Estimates, from a fitted model

Table. ML-estimated band gap [eV].
KCoP2O7 = 2.89
monoclinic BaNd0.4Y0.6InO4 (P21/c) = 3.89
Rb2.97K0.03TaO8 = 4.40
Ba(AsF6)2 (barium hexafluoroarsenate) = 7.74
Sr8.007Ge2.0021Si0.0409Bi7.949S24 = 1.42
Cs2Na0.95Ag0.05EuBr6 = 2.51
Zn0.08Cu0.92O = 1.60
RbBaCO3F = 6.24
orthorhombic Ba2Os2O7 (Imma) = 0.23
Ge2Cu5S7 = 1.33
In0.74Ga0.26Sb0.4As0.6 = 0.30
AlP(TeO4)2 = 4.66
CuBiPO5 = 2.51
BaIn3P3S12Se = 2.92
BaBe2As2 = 0.94
Hf0.63Ti0.37Se2 = 0.41